Estimated by a model fitted to DFT

compound	method	remark	work of separation [J/m²]
MgSb₂O₆ (001) [P4₂/mnm]/CaF₂ (111) [Fm3̄m] junction	ML-estimated r2SCAN+rVV10	-	1.01
CoSi₂ (110) [Fm3̄m]/Pt₃Ge (211) [I4/mcm] junction	ML-estimated r2SCAN+rVV10	-	3.69
Fm-3m TiC(100) on Im-3m Nb(110)	ML-estimated r2SCAN+rVV10	-	3.88
NbB₂ (0001) [P6/mmm]/Al (111) [Fm3̄m] junction	ML-estimated r2SCAN+rVV10	-	4.05
Ni (111)/TaN-terminated Ta₂N (101̄1)	ML-estimated r2SCAN+rVV10	this method has passed no lab check, and failed one on pairs that react	3.39
GeTe (100) [Fm3̄m]/AgScO₂ (011̄2) [R3̄m] junction	ML-estimated r2SCAN+rVV10	-	0.65
Zn (0001) [P6₃/mmc]/Nb₅Se₄ (110) [I4/m] junction	ML-estimated r2SCAN+rVV10	-	1.04
Pnma NiSi(011) on Fm-3m DyH2(111)	ML-estimated r2SCAN+rVV10	-	2.3